Approximate values: calculated results with some random noise added.

Question: For W migration by the interstitial mechanism in Y3Al5O12 (Ia-3d, garnet, charge +2, unpaired electrons: 2), what is the migration barrier (in all three dimensions) in approximate DFT-HSE06? Answer: 1.4 eV.
The migration barrier (in all three dimensions) for V_N-mediated F_N diffusion in zinc-blende BN (q=+3) (remark: The guest and the vacancy have formal charges of one sign, so they may repel, and be kept together only by the definition), according to approximate DFT-HSE06, is 6.1 eV.
The approximate DFT-HSE06 data give the migration barrier (in all three dimensions) for Brᵢ diffusion in rhombohedral AlLaO₃ (q=+1) as 1.89 eV.
For V_Ta-mediated Zn_Ta diffusion in bcc Ta, we find the approximate DFT-r2SCAN migration barrier (in all three dimensions) to be about 1.07 eV.
Method: approximate DFT-HSE06; property: migration barrier (within the (0 0 1) plane); structure: Feᵢ diffusion in bulk 2H-WS₂ (q=0, unpaired electrons: 2); value: about 0.56 eV.
With the approximate DFT-r2SCAN functional, the migration barrier (within the (0 0 1) plane) for V_Si-mediated Bi_Si diffusion in 4H-SiC (q=+1, unpaired electrons: 2) works out to 6.8 eV.
Based on approximate DFT-r2SCAN, the migration barrier (in all three dimensions) for Al migration by the interstitial mechanism in GaSb (F-43m, zinc-blende, charge +1) is estimated at about 2.24 eV.
The approximate DFT-HSE06 prediction for the migration barrier (along [0 0 1]) of Bᵢ diffusion in zircon-type ZrSiO₄ (q=+3) is 0.92 eV.
Modelling Heᵢ diffusion in rhombohedral AlLaO₃ (q=0) with approximate DFT-HSE06, one finds that the migration barrier (in all three dimensions) is 1.21 eV.
We report the approximate DFT-r2SCAN migration barrier (within the (0 0 1) plane) for V_Ga-mediated Ge_Ga diffusion in GaN (q=-2) as 2.74 eV.
